# Learned estimates of DFT results for known or invented materials (not first-principles results)

- Cs4KCuO2S [P4/mmm]: ML-r2SCAN meta-GGA formation energy per atom -1.19 eV per atom
- monoclinic PbCo<sub>2</sub>Se<sub>4</sub> [P2/m]: ML-HSE06 hybrid DFT formation energy per atom -0.41 eV per atom